Estimates for ideal, clean interfaces

ML-predicted r²SCAN+rVV10 run on Pm-3m HfIr3(111) on P-3m1 CaMg2Sb2(0001) (remark: this method failed a lab check: work of separation) finished: ideal work of separation = 1.97 J/m2
ML-predicted r²SCAN+rVV10 run on orthorhombic Na2PtO2 (001) covered by cubic titanium nitride (100) (remark: this method failed a lab check: work of separation) finished: ideal work of separation = 0.9 J/m2
ML-predicted r²SCAN+rVV10 run on hexagonal dihafnium sulfide (0001) covered by pyrite-type palladium diarsenide (110) finished: ideal work of separation = 3.61 J/m2
ML-predicted r²SCAN+rVV10 run on Cmcm Hf3AlN(010) on P63/mmc V2AlC(0001) finished: ideal work of separation = 4.36 J/m2
ML-predicted r²SCAN+rVV10 run on layered perovskite Ca3Ti2O7 (100) covered by tetragonal bismuth oxybromide (001) finished: ideal work of separation = 0.43 J/m2
ML-predicted r²SCAN+rVV10 run on palladium (001)/zinc gallate (001) (spinel structure) (remark: this method failed a lab check: a work of adhesion's change between two substrates) finished: ideal work of separation = 1.45 J/m2
ML-predicted r²SCAN+rVV10 run on cubic hafnium oxide (111) covered by monoclinic lutetium niobate (22-1) finished: ideal work of separation = 2.58 J/m2
ML-predicted r²SCAN+rVV10 run on cubic iron rhodium (111) covered by tetragonal titanium trialuminide (101) finished: ideal work of separation = 4.23 J/m2